## Gd8Sn3O8 (space group C2/m)
ML-DFT-r2SCAN results
remark: probably metallic, and in good metals electrons carry most of the heat
glass limit of κ$_{lat}$: 0.707 W m⁻¹ K⁻¹

## Sr$_2$Ca$_2$MgSi$_8$Sn$_2$ (space group Fmmm)
ML-DFT-r2SCAN results
negative ratio of transverse to axial strain: 0.273

## Ca$_3$Sr$_2$O$_8$ (space group C2/m)
ML-DFT-r2SCAN results
magnetization M: 0.000 Bohr magnetons per atom

## TiSbSe (space group P4/nmm)
ML-DFT-r2SCAN results
longitudinal sound velocity v$_L$: 4.42 km s⁻¹

## Sr$_2$ScInN (space group P4/mmm)
ML-r²SCAN+rVV10 results
hyperbolic spectral bandwidth Δ(ħω): 0.012 eV

## La$_2$PdGe$_6$ (space group Cmce)
ML-DFT-r2SCAN results
λ at the reflectance dip: 455 nm

## SrZr$_7$Zn$_4$Co$_6$Ag$_3$ (space group I4$_1$/a)
ML-DFT-r2SCAN results
imaginary part of the interband dielectric function at 2 eV: 23.5

## Si$_2$ZnRh (space group Fm$\bar{3}$m)
ML-DFT-r2SCAN results
density of states at the Fermi energy: 0.375 per eV per atom

## CsBiMo2O8 (space group P-3)
ML-DFT-r2SCAN results
phonon free energy F$_{ph}$(100 K): 53.0 meV atom⁻¹

## GaGe$_2$ (space group Cmcm)
ML-DFT-r2SCAN results
density of states at the Fermi energy: 0.186 per eV per atom

## MgAg6Zn5 (space group Cmmm)
ML-DFT-r2SCAN results
elastic stiffness C13: 91 GPa

## CsLiSn$_2$H$_2$F$_4$ (space group P2$_1$)
ML-r²SCAN+SOC results
SOC-induced conduction-band spin splitting: 8.9 meV

## F-43m YNiBi(110) on Im-3m K(111)
ML-r²SCAN+rVV10 results
shortest interfacial contact distance: 3.11 Å

## Zn$_3$Al$_2$Te$_6$ (space group R3)
ML-r²SCAN and r²SCAN+rVV10 results
ε$_0$ − ε$_∞$: 2.59

## Pb2HfO6 (space group Pnnm)
ML-DFT-HSE06 results
estimated smallest valence-to-conduction band separation at the same k-point: 1.92 eV

## K3PtH5 (space group P4/mbm)
ML-r²SCAN shifted to the HSE06 gap results
direct absorption coefficient at 589 nm: 0.0 per μm

## PdGe15O32 (space group C2)
ML-r²SCAN shifted to the HSE06 gap results
c-axis refractive index at 589 nm: 2.08

## Sc$_5$Rh$_4$Zn (space group P4/mmm)
ML-DFT-r2SCAN results
elastic stiffness C13: 90 GPa

## FeZn$_2$Ga$_3$ (space group Immm)
ML-DFT-r2SCAN results
lowest plasmon energy: 14.6 eV

## Zr$_5$NiRu$_4$ (space group P4/mmm)
ML-DFT-PBEsol results
Young's modulus: 204 GPa

## Sr$_3$Cu$_2$Si$_4$ (space group Pa$\bar{3}$)
ML-DFT-r2SCAN results
spin polarisation of the current: 6 %

## RbIn3O5 (space group Pnma)
ML-DFT-r2SCAN results
∂E$_g$/∂p: 46 meV/GPa

## rhombohedral InSe(0001)/rhombohedral Ga$_2$O$_3$(01$\bar{1}$2) stack
ML-r²SCAN+rVV10 results
interface dipole Δ: -0.38 eV

## silver hexachloroplatinate(IV) (space group R$\bar{3}$)
ML-r²SCAN+rVV10 results
ab-plane hole mass: 3.9 m₀

## K$_7$Ta$_4$Si$_{14}$Ir$_7$Ru$_5$Pt$_7$ (space group P2/m)
ML-DFT-r2SCAN results
optical dielectric constant (real part, 633 nm): 7.3

## PrMg$_2$SiGeN$_5$ (space group P$\bar{6}$m2)
ML-r²SCAN shifted to the HSE06 gap results
zero-frequency electronic birefringence Δn(0): 0.054

## amorphous Hf44N33Ba17Sc6 oxide
ML-r²SCAN with HSE06's shift results
remark: a learned potential made the glass; this method failed a lab check
index of refraction at 633 nm: 1.951

## BiHgS$_2$Cl (space group C2/m)
ML-DFT-r2SCAN results
phonon free energy F$_{ph}$(600 K): -203 meV atom⁻¹

## RbNaY$_2$S$_4$ (space group P1), evaluated at temperature T = 300 K
ML-DFT-r2SCAN results
lattice component of thermal conductivity (κ$_l$): 2.36 W m⁻¹ K⁻¹

## Li$_6$La$_2$Al$_6$Ti$_2$O$_{19}$ (space group R$\bar{3}$), evaluated at temperature T = 300 K
ML-r²SCAN+U results
median lifetime of heat-carrying phonons: 6.9 ps

## Ga$_2$SePo$_2$ (space group Imm2)
ML-DFT-r2SCAN results
hole effective mass along the c axis: 0.66 m₀

## Ta$_2$Nb$_6$GaRh$_3$ (space group Pnma)
ML-DFT-r2SCAN results
imaginary part of the interband dielectric function at 2 eV: 33.7